Compound & Symmetry & Functional & Abbe number \\
\hline
C$_{4}$F$_{16}$In$_{2}$N$_{2}$O$_{7}$Sb$_{2}$ & C2/c, #15 & ML-r²SCAN+rVV10 shifted to the HSE06 gap & 53.7 \\